Machine-learning estimates, not calculations

[surrogate HSE] HfZrO4 (Pc, #7), tungsten-vacancy pair (W_Hf–V_O), an ordered alloy: association energy (neutral pair from neutral constituents, > 0 is attractive) = 0.77 eV